Values estimated by a neural network for materials that may not exist:

* I4/m Hf5Te4(110) on Fm-3m PbS(100): ML-r²SCAN+rVV10 (remark: this method failed a lab check) W_sep 0.74 J m⁻²
* BaTiO3/LaScO3 heterostructure, pseudomorphic on KTaO3(001): an ML model of a dielectric-dependent hybrid + SOC (remark: this method failed a lab check) valence-band edge of BaTiO3 above that of LaScO3 0.23 eV